The following values are all machine-learning estimates of the named functional's results, rather than calculations or measurements. Some random noise has been added.

In the case of one Te atom in place of a host Si atom at the boundary between SiGe(110) and a film of Hf2Cu (remark: an idealized interface), the bulk-to-interface transfer energy (dopant energy at the best interface site minus that in the semiconductor) from estimated r2SCAN is -2.2 eV.
The table lists the estimated r2SCAN best-site segregation energy for one C atom in place of a host Si atom at the Si(111) face beneath a layer of Lu (remark: an idealized interface) as -0.4 eV.
For one N atom in place of a host Si atom located at the Si(111)/Ag3Sb boundary (remark: an idealized interface), we find the estimated r2SCAN best-site segregation energy (interface minus semiconductor interior) to be -1.7 eV.
For the PdTe (relaxed from COD 1538227)/Si(111) interface with an interstitial F atom (remark: an idealized interface), we find the estimated r2SCAN segregation energy (negative when the best interface site is more stable than a site inside the semiconductor) to be -0.72 eV.
With exchange and correlation described by estimated r2SCAN, the segregation energy (best interface site versus semiconductor bulk, negative values favour pile-up) for an interface between Pt2Ge and Ge(001) containing the Sc_i defect (remark: an idealized interface) is about -2.5 eV.
Checked the estimated r2SCAN segregation energy per atom (most stable interface position minus a position inside the semiconductor) for the Cu_i defect at the interface of SiGe(110) with an overlayer of TaN (remark: an idealized interface) and got -1.43 eV.
When an interstitial Pd atom at the interface between Na (bcc) and Si(001) (remark: an idealized interface) is treated with estimated r2SCAN, the interfacial segregation energy is -0.93 eV.
This section concerns a substitutional Ga atom in the interfacial region of Nb/SiGe(110) (remark: an idealized interface), whose interfacial segregation energy (energy at the preferred interface site, taking the semiconductor interior as zero) in estimated r2SCAN is -0.5 eV.
In estimated r2SCAN, the best-site segregation energy (interface minus semiconductor interior) associated with a single C interstitial at the interface of amorphous La0.8Si0.2O1.6 on Si(001) (remark: an idealized interface; a learned potential made the glass) is -2.5 eV.
